Surrogate-model predictions

According to ML-r²SCAN+rVV10, monoclinic NbAs2(10-1) on top of tetragonal BAsO4(100) (remark: this method failed a lab check: work of separation) has a work of separation of 0.39 J m⁻².
At the ML-r²SCAN+rVV10 level, orthorhombic CoGe2(111) on top of fluorite-type PtIn2(111) shows a work of separation of 1.52 J m⁻².
According to ML-r²SCAN+rVV10, the B-terminated AlB2(0001)–Y(0001) interface (remark: this method has passed no lab check, and failed one on pairs that react) has a work of separation of 4.3 J m⁻².
According to ML-r²SCAN+rVV10, fcc Cu(100) on top of cubic YH2(111) has a work of separation of 1.98 J m⁻².
At the ML-r²SCAN+rVV10 level, tetragonal MoO2(101) on top of CsCl-type PrHg(111) shows a work of separation of 2.72 J m⁻².
At the ML-r²SCAN+rVV10 level, P-6m2 NbN(10-11) on P63/mmc Hf(10-10) shows a work of separation of 4.03 J m⁻².
At the ML-r²SCAN+rVV10 level, P-31m CdAs2O6(10-10) on P21/m TiS3(001) shows a work of separation of 0.3 J m⁻².
At the ML-r²SCAN+rVV10 level, Pm-3m LaPd3(110) on Pn-3m Cu2O(110) (remark: this method failed a lab check: work of separation) shows a work of separation of 2.89 J m⁻².
According to ML-r²SCAN+rVV10, hexagonal Hf5Si3(0001) on top of fluorite-type PtIn2(111) has a work of separation of 3.45 J m⁻².
At the ML-r²SCAN+rVV10 level, P4/mmm CuAu(001) on P42/mnm CoF2(101) (remark: this method failed a lab check: work of separation) shows a work of separation of 1.15 J m⁻².
At the ML-r²SCAN+rVV10 level, hexagonal La(0001) on top of antiperovskite Na3OCl(110) (remark: this method failed a lab check: work of separation) shows a work of separation of 1.02 J m⁻².
At the ML-r²SCAN+rVV10 level, tetragonal Nb3B2(110) on top of bcc Mo(110) shows a work of separation of 6.63 J m⁻².
According to ML-r²SCAN+rVV10, rhombohedral CaCN2(01-12) on top of trigonal Sm2O2S(0001) has a work of separation of 0.81 J m⁻².
At the ML-r²SCAN+rVV10 level, AuCu3-type TmIn3(100) on top of tetragonal BPO4(100) (remark: this method failed a lab check: work of separation) shows a work of separation of 0.86 J m⁻².
According to ML-r²SCAN+rVV10, marcasite-type NiSb2(010) on top of orthorhombic Hf3AlN(021) has a work of separation of 2.38 J m⁻².
According to ML-r²SCAN+rVV10, tetragonal TiAl(101) on top of tetragonal CaMoO4(101) (remark: this method failed a lab check: work of separation) has a work of separation of 1.8 J m⁻².
At the ML-r²SCAN+rVV10 level, cubic LiCl(100) on top of cubic ScNiSb(110) shows a work of separation of 0.5 J m⁻².
According to ML-r²SCAN+rVV10, hexagonal Nd(0001) on top of orthorhombic Ca3GeO(110) (remark: this method failed a lab check: work of separation) has a work of separation of 1.5 J m⁻².
At the ML-r²SCAN+rVV10 level, Cmcm YGe3(001) on R-3m Pt3Te4(0001) shows a work of separation of 0.96 J m⁻².
According to ML-r²SCAN+rVV10, Fm-3m Li2S(111) on Pm-3m BaSnO3(100) has a work of separation of 1.18 J m⁻².
At the ML-r²SCAN+rVV10 level, the PbO(001)–Nb(110) interface (remark: this method failed a lab check: a work of adhesion's change between two substrates) shows a work of separation of 0.72 J m⁻².
At the ML-r²SCAN+rVV10 level, tetragonal NbAs(103) on top of fcc Pb(100) shows a work of separation of 1.05 J m⁻².
According to ML-r²SCAN+rVV10, I41/amd Sn(110) on F-43m SiC(110) (remark: this method failed a lab check: work of separation) has a work of separation of 2.14 J m⁻².
At the ML-r²SCAN+rVV10 level, B20 PdGa(100) on top of orthorhombic VB(010) shows a work of separation of 3.59 J m⁻².
According to ML-r²SCAN+rVV10, cubic CaSe(100) on top of orthorhombic KAs(001) has a work of separation of 0.31 J m⁻².
At the ML-r²SCAN+rVV10 level, trigonal MgBr2(0001) on top of cubic ZnSe(100) shows a work of separation of 0.19 J m⁻².
At the ML-r²SCAN+rVV10 level, hexagonal Pr(0001) on top of cubic SrSe(100) (remark: this method failed a lab check: work of separation) shows a work of separation of 0.82 J m⁻².
According to ML-r²SCAN+rVV10, A15 Nb3Au(100) on top of cubic LaZn(110) has a work of separation of 2.77 J m⁻².
According to ML-r²SCAN+rVV10, monoclinic Ni3Sn4(001) on top of monoclinic Ga2O3(100) (remark: this method failed a lab check: work of separation) has a work of separation of 0.59 J m⁻².
According to ML-r²SCAN+rVV10, Fm-3m Ir(110) on Pm-3m YB6(110) has a work of separation of 4.33 J m⁻².
At the ML-r²SCAN+rVV10 level, R-3m NaYS2(0001) on P-3m1 CaMg2Sb2(0001) shows a work of separation of 0.52 J m⁻².
At the ML-r²SCAN+rVV10 level, orthorhombic YGe3(021) on top of cubic Si(110) (remark: this method failed a lab check: work of separation) shows a work of separation of 2.05 J m⁻².